Machine-learning estimates, not calculations

- magnesium oxide (space group Fm-3m, #225), Ni_i-Sr_Mg: estimated HSE06 (remark: shallow levels aren't counted) transition level above valence band (+1/0) 4.05 eV